Within ML-HSE06+SOC, the GaAs0.9375P0.0625/ZnSe0.9375Te0.0625 heterojunction (substrate: ZnS0.4375Se0.5625(110)) (remark: this method failed a lab check) is found to have a conduction band offset (ZnSe0.9375Te0.0625 relative to GaAs0.9375P0.0625) of -0.01 eV.

Within ML-HSE06+SOC, In0.3125Ga0.6875As0.4375P0.5625/In0.6875Al0.3125As on GaAs(001) (remark: this method failed a lab check) is found to have a conduction band offset (In0.6875Al0.3125As relative to In0.3125Ga0.6875As0.4375P0.5625) of -0.17 eV.

the AlAs0.4375P0.5625/Hg0.375Mg0.625S heterojunction (substrate: GaAs(110)) was studied in ML-HSE06+SOC (remark: this method failed a lab check), where its conduction band offset (Hg0.375Mg0.625S relative to AlAs0.4375P0.5625) equals -0.58 eV.

In0.3125Ga0.6875As/In0.25Ga0.75As on Zn0.6875Cd0.3125Se(001) was studied in ML-HSE06+SOC (remark: this method failed a lab check), where its conduction band offset (In0.25Ga0.75As relative to In0.3125Ga0.6875As) equals 0.04 eV.

Within ML-HSE06+SOC, the Mg0.375Cd0.125Zn0.5O/Cd0.125Zn0.875O heterojunction (substrate: GaN(0001)) (remark: this method failed a lab check) is found to have a conduction band offset (Cd0.125Zn0.875O relative to Mg0.375Cd0.125Zn0.5O) of -0.50 eV.

Within ML-HSE06+SOC, Al0.625Ga0.375As/InAs on GaAs(001) (remark: this method failed a lab check) is found to have a conduction band offset (InAs relative to Al0.625Ga0.375As) of -0.94 eV.

Within ML-HSE06+SOC, the Al0.0625Ga0.9375As0.4375Sb0.5625/Al0.5Ga0.5As0.5625Sb0.4375 heterojunction (substrate: InP(001)) (remark: this method failed a lab check) is found to have a conduction band offset (Al0.5Ga0.5As0.5625Sb0.4375 relative to Al0.0625Ga0.9375As0.4375Sb0.5625) of 0.35 eV.

In0.8125Al0.1875As/In0.25Ga0.75As0.3125Sb0.6875 on In0.5625Ga0.4375P(110) was studied in ML-HSE06+SOC (remark: this method failed a lab check), where its conduction band offset (In0.25Ga0.75As0.3125Sb0.6875 relative to In0.8125Al0.1875As) equals 0.20 eV.

Within ML-HSE06+SOC, the GaSb/Hg0.6875Cd0.3125Se heterojunction (substrate: Al0.875Ga0.125Sb(001)) (remark: this method failed a lab check) is found to have a conduction band offset (Hg0.6875Cd0.3125Se relative to GaSb) of -1.10 eV.

the Ge/Hg0.1875Cd0.5Mg0.3125S heterojunction (substrate: Sn(001)) was studied in ML-HSE06+SOC (remark: this method failed a lab check), where its conduction band offset (Hg0.1875Cd0.5Mg0.3125S relative to Ge) equals 0.01 eV.

Within ML-HSE06+SOC, the Si0.90625Sn0.09375/In0.375Ga0.625P heterojunction (substrate: GaAs(001)) (remark: this method failed a lab check) is found to have a conduction band offset (In0.375Ga0.625P relative to Si0.90625Sn0.09375) of 0.60 eV.

Within ML-HSE06+SOC, the GaSb/In0.25Al0.75As heterojunction (substrate: In0.4375Ga0.5625As(001)) (remark: this method failed a lab check) is found to have a conduction band offset (In0.25Al0.75As relative to GaSb) of -0.07 eV.